Bi2NiRuO6 (P2_1/c, monoclinic) | ML-PBEsol+U | static dielectric constant 46.1
POBr3 (P-42_1m, tetragonal) | ML-r2SCAN and r2SCAN+rVV10 | static dielectric constant 4.64